- amorphous P57Si39Ge4 oxide: ML-r2SCAN+rVV10 (remark: a learned potential made the glass) mean coordination of the cations 4.11
- Mn2O3Cl (space group Amm2), at 300 K: ML-r2SCAN+U κ<sub>lat</sub> 18.0 W/(m·K)
- TlAgBa<sub>2</sub>Br<sub>6</sub> (space group No. 146): ML-r2SCAN+rVV10 in-plane (ab) hole effective mass 1.66 mₑ
- LaRuZn<sub>2</sub> (space group No. 62): ML-r²SCAN 550 nm reflectance 52.7 %
- Yb3Si6Ru2Pt7 (space group I212121): ML-r²SCAN λ × ρ<sub>0</sub> 28.7 ×10⁻¹⁶ Ω m²
- La4Ni2CuZn (space group R-3m): ML-r²SCAN second-order elastic constant C<sub>13</sub> 43 GPa
- C<sub>3</sub>Li<sub>9</sub>BrO<sub>3</sub>S (space group No. 19): ML-r2SCAN+SOC conduction-band spin splitting Δ<sub>c</sub> 0.0 meV
- LaFeRhSi<sub>2</sub> (space group No. 129): ML-r²SCAN unscreened plasma energy (minimum over polarisation directions) 1.80 eV
- MnRhSb6 (space group Pn-3): ML-r²SCAN average sound velocity 2.82 km/s
- La<sub>2</sub>MgO<sub>4</sub> (space group No. 62): ML-r²SCAN Young's modulus (Y) 94 GPa
- Cs<sub>2</sub>ZrVAg<sub>2</sub>Ge<sub>2</sub>S<sub>11</sub> (space group No. 21): ML-r2SCAN+rVV10 and r2SCAN largest squared thickness coupling factor 0.10 %
- PdAuSn<sub>4</sub> (space group No. 123): ML-r²SCAN imaginary part of the dielectric constant due to interband transitions at 1.25 eV 32.4
- C<sub>15</sub>H<sub>15</sub>Zr (space group No. 176): ML-r2SCAN+rVV10 effective mass of electrons in the (001) plane 6.2 mₑ
- Ta2WO8 (space group I-42m): ML-r2SCAN+rVV10 shifted to the HSE06 gap long-wavelength index of refraction 2.09
- La<sub>3</sub>AgGa<sub>3</sub> (space group No. 44): ML-r²SCAN 550 nm reflectance 54.9 %
- Pb8Zr7TcO23F (space group P1): ML-r2SCAN shifted to the HSE06 gap photon energy at which the direct absorption coefficient reaches 1 μm⁻¹ 2.70 eV